Ni₆Rh₂Pt (space group C2/m, no. 12) | ML-r²SCAN | unscreened plasma frequency: 5.18 eV
Y₄Ga₄Sn₄IrRhAu₂ (space group P1, no. 1) | ML-r²SCAN | unscreened plasma frequency: 3.16 eV
La4FeGe (space group C2/c) | ML-r²SCAN | unscreened plasma frequency: 1.77 eV
K3Mg2Cu (space group Cmcm) | ML-r²SCAN | unscreened plasma frequency: 3.34 eV
Y10Mg17Zn4Cu3Pd6 (space group P-62m) | ML-r²SCAN | unscreened plasma frequency: 3.19 eV
B2 plutonium antimonide | ML-r²SCAN | unscreened plasma frequency: 2.52 eV
Mg4Al2GaIr (space group R-3m) | ML-r²SCAN | unscreened plasma frequency: 5.64 eV
NbHoGe (space group P-62m, no. 189) | ML-r²SCAN | unscreened plasma frequency: 2.51 eV